Properties predicted by machine learning.

With ML-r2SCAN+rVV10 and r2SCAN, we obtain for Mg2OTe (#156) a maximum longitudinal piezoelectric coefficient d33* of 18.0 pC/N.